Estimates, from a fitted model

Columns: ML-estimated Debye temperature [kelvins]; ML-estimated coefficient of thermal conductivity [W/(m K)]
B<sub>12</sub>LaOs<sub>4</sub>, 579 22.1
Ti<sub>3</sub>Al<sub>0.33</sub>Ga<sub>0.67</sub>, 449 6.7
CdBi2Pt, 147 11.5
LuPd2Ge, 237 9.9
C<sub>8</sub>Re<sub>3</sub>Sc<sub>5</sub> (P4/mbm), 533 16.4
Re7O3, 394 27.0
Al<sub>5</sub>FeH<sub>10</sub>LiO<sub>24</sub>P<sub>4</sub>, 653 3.35
Ti<sub>0.3</sub>Ta<sub>0.7</sub> (Im-3m), 219 18.7